crystal	space group	theory	remark	result
Sr₃CoGa₃Si₂	R3, no. 146	ML-r2SCAN	-	lowest plasma frequency 1.59 eV
cubic PbSe(111) covered by rhombohedral Pt₃Te₄(0001)	-	ML-r²SCAN+rVV10 with HSE06 band edges	this method failed a lab check	hole barrier -0.09 eV